Values estimated by a neural network for known or invented materials (not simulated directly).

Within ML-r2SCAN, K2Rb3ZnCrH10 [P21] is found to have a formation enthalpy of -0.2 eV per atom.
Within ML-HSE06, trigonal Ag2CoF4 [P31m] is found to have a formation enthalpy of -1.6 eV per atom.
triclinic NbZnCo6ReNi9 [P-1] was studied in ML-r2SCAN, where its formation enthalpy equals 0.0 eV per atom.
Within ML-r2SCAN, tetragonal Ba6CuAg6Hg2Pd9Pt2 [P-4m2] is found to have a formation enthalpy of -0.4 eV per atom.
tetragonal Tm2Sc3Ni11Ge2 [I-4] was studied in ML-rev-vdW-DF2, where its formation enthalpy equals -0.5 eV per atom.
cubic TiTaMoRh [F-43m] was studied in ML-r2SCAN, where its formation enthalpy equals -0.5 eV per atom.
Within ML-r2SCAN, tetragonal Sc2AgZn4Al3 [P-4m2] is found to have a formation enthalpy of -0.3 eV per atom.
Within ML-r2SCAN+rVV10, orthorhombic Cs3K3NaBr5 [Amm2] is found to have a formation enthalpy of -1.7 eV per atom.
Within ML-r2SCAN, hexagonal LaZrRh8B2 [P6/mmm] is found to have a formation enthalpy of -0.6 eV per atom.
Within ML-r2SCAN, orthorhombic Fe6Pt5Au [Immm] is found to have a formation enthalpy of -0.3 eV per atom.
tetragonal Y3N5 [P4/mmm] was studied in ML-optB86b-vdW, where its formation enthalpy equals -1.3 eV per atom.
Within ML-r2SCAN, orthorhombic ZnGa2P3 [Imm2] is found to have a formation enthalpy of -0.4 eV per atom.
TiNb5C4 [C2/m] was studied in ML-r2SCAN, where its formation enthalpy equals -0.6 eV per atom.
orthorhombic Ba8LiCaSc [Cmmm] was studied in ML-r2SCAN, where its formation enthalpy equals 0.1 eV per atom.
tetragonal HfZr2TiN [P4/mmm] was studied in ML-r2SCAN, where its formation enthalpy equals -0.8 eV per atom.
Within ML-r2SCAN+rVV10, LaAuTe2 [C2/m] is found to have a formation enthalpy of -1.1 eV per atom.
Within ML-r2SCAN+rVV10, trigonal KNa2Tl3Cl6 [P-3m1] is found to have a formation enthalpy of -1.7 eV per atom.
Within ML-r2SCAN, monoclinic SrSc2GaSbO7 [Pm] is found to have a formation enthalpy of -2.8 eV per atom.
Within ML-r2SCAN, Sc3Ti8V4Bi3Ru18 [C2] is found to have a formation enthalpy of -0.5 eV per atom.
Cd26GeS27 [Ibca] was studied in ML-r2SCANh, where its formation enthalpy equals -0.7 eV per atom.
Within ML-r2SCAN, orthorhombic HfZrAl [Pmn2_1] is found to have a formation enthalpy of -0.3 eV per atom.
orthorhombic Sr3Ga5 [Cmcm] was studied in ML-r2SCAN, where its formation enthalpy equals -0.5 eV per atom.
Ca3Ag9GeB2 [P-3m1] was studied in ML-r2SCAN, where its formation enthalpy equals -0.1 eV per atom.
rhombohedral Pu4ZrO10 [R-3m] was studied in ML-HSEsol, where its formation enthalpy equals -3.6 eV per atom.
Within ML-r2SCAN, Hf12PbP5N6 [P-62m] is found to have a formation enthalpy of -1.5 eV per atom.
monoclinic CrTi2Te4 [C2/m] was studied in ML-r2SCAN, where its formation enthalpy equals -0.7 eV per atom.
Within ML-r2SCAN, cubic TlCu6O8Cl [Fm-3m] is found to have a formation enthalpy of -0.8 eV per atom.
RbKGeSeS2 [C2/m] was studied in ML-r2SCAN+rVV10, where its formation enthalpy equals -1.1 eV per atom.
Within ML-r2SCAN+rVV10, triclinic B14H22Sc2N6O12 [P-1] is found to have a formation enthalpy of -1.2 eV per atom.
orthorhombic La2MgAl2 [Cmmm] was studied in ML-r2SCAN, where its formation enthalpy equals -0.4 eV per atom.
orthorhombic SrLa2Se2O2 [I2_12_12_1] was studied in ML-HSE06, where its formation enthalpy equals -2.8 eV per atom.
LiBa3Sc2InBi2O5 [I-4m2] was studied in ML-r2SCANh, where its formation enthalpy equals -2.5 eV per atom.